an ML model of the study of a defect (r2SCAN, against HSE06's band edges) predicts that K in an interstitial position in YMgScO4 (Pnma, no. 62) (remark: further charges may be stable) has a defect formation enthalpy at mid-gap EF under the growth conditions most favourable to the defect of 4.99 eV.

ML-r2SCAN with HSE06 band edges predicts that an Al-on-N antisite in InAl3N4 (Cm, no. 8) (in the growth regime where the defect forms most readily) (remark: further charges may be stable) has a formation energy with the Fermi level at midgap of 7.12 eV.

ML-r2SCAN with HSE06 band edges predicts that an O vacancy defect in KNaLaNbO5 (P4/nmm, no. 129) (in the growth regime where the defect forms most readily) (remark: further charges may be stable) has a formation energy with the Fermi level at midgap of -1.10 eV.

ML-r2SCAN with HSE06 band edges gives a substitutional N impurity at the O site in Y3O4Br (Cmcm, no. 63) (in the growth regime where the defect forms most readily) (remark: further charges may be stable) a formation energy with the Fermi level at midgap of 1.58 eV.

ML-r2SCAN with HSE06 band edges gives a substitutional Fe impurity at the Sn site in Cs2ZnSnTe4 (C2/c, no. 15) (in the growth regime where the defect forms most readily) (remark: further charges may be stable) a formation energy with the Fermi level at midgap of 0.54 eV.

ML-r2SCAN with HSE06 band edges gives a substitutional vanadium impurity at the W site in Li4WO5 (P-1, no. 2) (in the growth regime where the defect forms most readily) (remark: further charges may be stable) a formation energy with the Fermi level at midgap of 0.42 eV.

ML-r2SCAN with HSE06 band edges gives a substitutional N impurity at the O site in Y2O3 (Pbcn, no. 60) (in the growth regime where the defect forms most readily) (remark: further charges may be stable) a formation energy with the Fermi level at midgap of 1.50 eV.

an ML model of the study of a defect (r2SCAN, against HSE06's band edges) gives H in an interstitial position in FeP4 (C2/c, no. 15) (remark: further charges may be stable) a defect formation enthalpy at mid-gap EF under the growth conditions most favourable to the defect of 1.57 eV.

ML-r2SCAN with HSE06 band edges gives interstitial H in AlN (P42/mnm) (in the growth that favours it most) (remark: further charges may be stable) a formation energy with the Fermi level at midgap of 2.09 eV.

ML-r2SCAN with HSE06 band edges predicts that Zr vacancy in RaZrO3 (Pm-3m) (in the growth that favours it most) (remark: further charges may be stable) has a formation energy with the Fermi level at midgap of 2.18 eV.

an ML model of the study of a defect (r2SCAN+rVV10, against HSE06's band edges) gives In on Ga's site in Ga7Te10 (R32) (remark: further charges may be stable) a defect formation enthalpy at mid-gap EF under the growth conditions most favourable to the defect of 0.13 eV.

ML-r2SCAN+rVV10 with HSE06 band edges predicts that a substitutional Cl impurity at the O site in BaBi2O4 (C2/m, no. 12) (in the growth regime where the defect forms most readily) (remark: further charges may be stable) has a formation energy with the Fermi level at midgap of 0.97 eV.